Estimated by a model fitted to DFT

HfO2 (Pca21), Lu on Hf's site next to Sc on Hf's site / ML-predicted hybrid DFT (HSE06) / binding energy Eb (neutral pair from neutral constituents, energy cost of separating the pair): 0.83 eV
4H-SiC (P63mc), Al on Si's site next to Cl on C's site / ML-predicted hybrid DFT (HSE06) / binding energy Eb (Al_Si′ + Cl_C••• -> (Al_Si-Cl_C)••, energy cost of separating the pair): 2.08 eV
Si, complex of vanadium at an interstitial site and a monovacancy / ML-hybrid DFT (HSE06) / binding energy Eb (V_Si′ + vanadiumᵢ• -> (V_Si-vanadiumᵢ)×, energy cost of separating the pair): 2.79 eV
diamond (C), O–Ga complex (O_C–Ga_C) / ML-hybrid DFT (HSE06) / binding energy Eb (EF at the CBM, energy cost of separating the pair): 2.4 eV
beta-Ga2O3 (C2/m), P on O's site next to Ti on Ga's site / surrogate hybrid DFT (HSE06) (remark: shallow levels aren't counted) / transition level ε(0/2+) measured from the VBM: 2.19 eV
diamond-cubic Ge (Fd-3m), Be on Ge's site next to Cd on Ge's site / surrogate hybrid DFT (HSE06) / binding energy Eb (Be_Ge′′ + Cd_Ge′′ -> (Be_Ge-Cd_Ge)′′′′, energy cost of separating the pair): -1.33 eV
ZrHfO₄ (Pc, no. 7), Fe–Li complex (Feᵢ–Li_Zr), an ordered alloy / ML-hybrid DFT (HSE06) / binding energy Eb (Li_Zr′′′ + Feᵢ• -> (Li_Zr-Feᵢ)′′, energy cost of separating the pair): 1.47 eV
Si₂N₂O (Cmc2₁, no. 36), La–Al complex (La_Si–Al_Si) / ML-hybrid DFT (HSE06) (remark: shallow levels aren't counted) / transition level ε(2−/−) measured from the VBM: 2.62 eV